| Crystal | Symmetry | Functional | Bulk modulus B$_0$ [GPa] |
|---|---|---|---|
| C$_2$H$_5$O$_2$N | P2$_1$, No. 4 | ML-r2SCAN+rVV10 | 20.7 |
| PtSnTe | Pca2$_1$, No. 29 | ML-r2SCAN+rVV10 | 113 |
| Ag$_8$Bi$_7$Br$_{48}$Na$_{16}$Y | F$\bar{4}$3m, No. 216 | ML-r2SCAN+rVV10 | 22.1 |
| Cu$_2$Mn$_3$Te$_4$ | Pna2$_1$, No. 33 | ML-DFT-r2SCAN | 46.5 |
| Cs2MnW3O12 | R-3m | ML-DFT-r2SCAN | 132 |
| Bi$_7$InMg$_5$Zr$_3$ | C2/m, No. 12 | ML-r2SCAN+rVV10 | 53 |
| Al$_{11}$C$_3$NiRu$_5$Sc$_6$ | P4/mmm, No. 123 | ML-DFT-r2SCAN | 148 |
| Ba$_2$CuFe | R3m, No. 160 | ML-r2SCAN+rVV10 | 17.5 |